1. InB5O9 (space group P21/c): ML-r²SCAN m<sub>e</sub>* 0.81 m₀
2. KCaHgCl5 (space group C2/c): ML-r2SCAN+rVV10 m<sub>e</sub>* 0.72 m₀
3. Sr<sub>5</sub>Ru<sub>4</sub>O<sub>15</sub> (space group P-3c1, trigonal): ML-r²SCAN m<sub>e</sub>* 6.3 m₀
4. Rb<sub>3</sub>Gd<sub>6</sub>Al<sub>6</sub>Ga<sub>3</sub>C<sub>2</sub>Br<sub>34</sub> (space group C2/c, monoclinic): ML-r2SCAN+rVV10 m<sub>e</sub>* 35 m₀